Machine-learning estimates, not calculations

Cu on Zr's site next to W on Zr's site in monoclinic ZrO2 (space group P21/c) was studied in estimated HSE06 (remark: shallow levels aren't counted), where its transition level above valence band (-1/-2) equals 3.54 eV. C on the Hf site complexed with Ca on the Hf site in monoclinic hafnium dioxide was studied in ML-estimated HSE06 (remark: shallow levels aren't counted), where its transition level above valence band (-4/-6) equals 5.5 eV. Within ML-HSE06, Mg on the Ge site complexed with Zr on the Ge site in rutile germanium oxide (space group P4_2/mnm, no. 136) (remark: shallow levels aren't counted) is found to have a transition level above valence band (0/-1) of 0.93 eV.